Calculated results with some random noise added

approximate DFT-HSE06 gives Cl(O)-N(O) in β-Ga2O3 (C2/m) a transition level above valence band (+2/+1) of 2.09 eV.
approximate DFT-HSE06 gives Cd(In)-v(P) in zinc-blende InP (remark: at or just beyond a band edge in HSE06) a transition level above valence band (0/-1) of 1.26 eV.
approximate DFT-HSE06 gives C(O)-N(O) in monoclinic ZrO2 (remark: a level of C_O–N_O may be missing) a binding energy (positive if they attract) (between neutral defects) of 2.59 eV.
approximate DFT-HSE06 predicts that N(O)-Y(Hf) in polar orthorhombic HfO2 (Pca21) has a binding energy (positive if they attract) (N_O(-1) + Y_Hf(-1) → N_O–Y_Hf(-2)) of -0.38 eV.
approximate DFT-HSE06 gives B(C)-O(C) in diamond (C) a transition level above valence band (-1/-2) of 4.65 eV.
approximate DFT-HSE06 gives C(O)-C(O) in alpha-quartz SiO2 (remark: C_O–C_O(-4) may not be converged) a binding energy (positive if they attract) (C_O(-2) + C_O(-2) → C_O–C_O(-4)) of -2.05 eV.
approximate DFT-r2SCAN predicts that interstitial vanadium diffusion in rhombohedral LiTaO3 (R3c) (net charge +5) (remark: The lowest form's or the saddle's largest moves, in the smaller cell and then in HSE06, add up to over 0.8 Å, so HSE06's value is less sure) has a migration barrier (in all three dimensions) of 3.24 eV.
approximate DFT-HSE06 predicts that B(C)-B(C) in 4H-SiC has a binding energy (positive if they attract) (B_C(-1) + B_C(-1) → B_C–B_C(-2)) of -0.47 eV.
approximate DFT-HSE06 gives Li(Al)-Li(Al) in wurtzite AlN (P63mc) (remark: Li_Al–Li_Al can rearrange into a lower defect) a transition level above valence band (-1/-2) of 1.66 eV.
approximate DFT-r2SCAN gives interstitial beryllium diffusion in bulk 2H-WSe2 (P63/mmc) (doubly positive) a migration barrier (within the (0 0 1) plane) of 0.6 eV.
approximate DFT-HSE06 predicts that Li(Zn)-v(In) in InGaZnO4 (P2/m) (ordered mixed crystal) (remark: Li_Zn–v_In(-4) may not be converged; Li_Zn–v_In can rearrange into a lower defect) has a binding energy (positive if they attract) (Li_Zn(-1) + v_In(-3) → Li_Zn–v_In(-4)) of -0.61 eV.
approximate DFT-HSE06 gives Re(W)-v(S) in 2H-WS2 (P63/mmc) (remark: the donor level of Re_W is probably too deep) a binding energy (positive if they attract) (Re_W(0) + v_S(0) → Re_W–v_S(0)) of 1.25 eV.
approximate DFT-HSE06 predicts that N(O)-v(La) in rhombohedral LaAlO3 has a transition level below conduction band (+2/+1) of 3.75 eV.
approximate DFT-HSE06 predicts that Sc(Mg)-v(O) in periclase (MgO) (remark: at or just beyond a band edge in HSE06) has a transition level above valence band (0/-1) of 6.75 eV.
approximate DFT-HSE06 predicts that C on N's site next to a vacancy of O in Si2N2O (Cmc21) has a binding energy (positive if they attract) (C_N(-1) + v_O(0) → C_N–v_O(-1)) of 0.28 eV.
approximate DFT-HSE06 gives Ge on In's site next to Zn on In's site in bixbyite In2O3 (Ia-3) (remark: the host may rearrange around Zn_In(+1)) a binding energy (positive if they attract) (Fermi level at the host's own trapped hole's level) of -0.33 eV.
approximate DFT-HSE06 gives Si(Hf)-v(Hf) in hafnon (HfSiO4) (remark: Si_Hf–v_Hf(-4) may not be converged) a transition level above valence band (-2/-4) of 2.28 eV.
approximate DFT-r2SCAN predicts that interstitial magnesium diffusion in θ-Al2O3 (C2/m) (doubly positive) has a migration barrier (along [0 1 0]) of 0.45 eV.
approximate DFT-HSE06 gives Mg(Zn)-v(O) in B4 ZnO a transition level above valence band (+2/0) of 1.78 eV.
approximate DFT-HSE06 predicts that diffusion of silicon-site tin via silicon vacancies in diamond-cubic Si (Fd-3m) (singly negative, unpaired electrons: 1) has a migration barrier (in all three dimensions) of 1.46 eV.
approximate DFT-HSE06 predicts that Si(Sc)-Zr(Sc) in C-type Sc2O3 has a binding energy (positive if they attract) (Si_Sc(+1) + Zr_Sc(0) → Si_Sc–Zr_Sc(+1)) of -0.03 eV.
approximate DFT-HSE06 gives v(Sn)-H(i) in rutile SnO2 (P42/mnm) (remark: v_Sn–H_i(+1) can rearrange into a lower defect; the host may rearrange around v_Sn–H_i(+1); v_Sn–H_i can rearrange into a lower defect; v_Sn(0) can rearrange into a lower defect; the host may rearrange around v_Sn(0); v_Sn can rearrange into a lower defect) a binding energy (positive if they attract) (v_Sn(0) + H_i(+1) → v_Sn–H_i(+1)) of 1.64 eV.
approximate DFT-HSE06 gives v(Mo)-H(i) in 2H-MoS2 (P63/mmc) a binding energy (positive if they attract) (between neutral defects) of 2.27 eV.
approximate DFT-HSE06 predicts that P(Ge)-P(Ge) in zinc-blende SiGe (ordered mixed crystal) (remark: P_Ge–P_Ge can rearrange into a lower defect) has a binding energy (positive if they attract) (P_Ge(+1) + P_Ge(+1) + e⁻ → P_Ge–P_Ge(+1)) of 0.23 eV.
approximate DFT-HSE06 gives O on F's site next to interstitial H in CaF2 (Fm-3m) a binding energy (positive if they attract) (between neutral defects) of 5.14 eV.
approximate DFT-HSE06 gives Li on Ga's site next to S on N's site in wurtzite GaN (P63mc) a binding energy (positive if they attract) (Li_Ga(-1) + S_N(+1) → Li_Ga–S_N(0)) of 1.65 eV.
approximate DFT-HSE06 gives La(Hf)-H(i) in HfZrO4 (Pc) (ordered mixed crystal) a binding energy (positive if they attract) (La_Hf(0) + H_i(+1) → La_Hf–H_i(+1)) of 0.74 eV.
approximate DFT-HSE06 predicts that B(Ge)-Li(i) in diamond-cubic Ge has a binding energy (positive if they attract) (between neutral defects) of 1.07 eV.
approximate DFT-HSE06 predicts that v(O) in hexagonal La2O3 has a transition level above valence band (0/-2) of 5.1 eV.